Task: estimate the ML-r2SCAN+rVV10 result for amorphous hafnium titanium oxynitride (Ti/(Hf+Ti) = 0.12, N/(N+O) = 0.5) (remark: a learned potential made the glass).
Answer: formation energy -2.67 eV/atom

Task: estimate the ML-HSE06 + SOC result for In0.5Ga0.5As0.75P0.25/AlAs0.9375Sb0.0625 on Si(001) (remark: this method failed a lab check).
Answer: valence band lineup (In0.5Ga0.5As0.75P0.25 measured from AlAs0.9375Sb0.0625) 0.44 eV

Q: What does ML-r2SCAN give for amorphous SiO2/HfO2 with an oxide layer of 75% Mg and 25% Ta (remark: a learned potential made the glass; this method failed a lab check; the HfO2 is largely crystalline)?
A: The threshold voltage shift is -0.256 V.

Task: estimate the ML-r2SCAN+rVV10 with HSE06 band edges result for monolayer ZrS2 on Sb(0001) (remark: this method failed a lab check).
Answer: φBn 0.25 eV

Task: estimate the ML-HSE06 + SOC result for the junction between In0.25Al0.25Ga0.5As and In0.375Al0.625As0.375P0.625 on InP(001) (remark: this method failed a lab check).
Answer: valence band lineup (In0.25Al0.25Ga0.5As measured from In0.375Al0.625As0.375P0.625) 0.38 eV

Q: What does ML-r2SCAN+rVV10 give for monoclinic LaYAg2Sn2Te6 in No. 15?
A: The electron effective mass m* is 0.51 m_e.

Task: estimate the ML-PBEsol result for Ba2CrS4 in I4/mmm.
Answer: K0 57 GPa

Q: What does ML-r2SCAN+rVV10 give for monoclinic Sn8Po(CN)(SCN)7F8 in No. 8?
A: The E_f is -0.61 eV/atom.

Q: What does ML-r2SCAN give for the (22-41) surface of Ba3Ag3Sn2 in P-62m?
A: The specific surface energy is 0.51 J m-2.

Task: estimate the ML-r2SCAN+rVV10 result for a-Zn0.52Ge0.37Si0.11O1.48 (remark: a learned potential made the glass).
Answer: formation energy -1.84 eV/atom

Task: estimate the ML-r2SCAN result for rhombohedral Y2Rh3Si in No. 166.
Answer: estimated band gap 0.00 eV

Task: estimate the ML-r2SCAN result for the (001) surface of CsBaBiUO7 in Imma.
Answer: specific surface energy 0.77 J m-2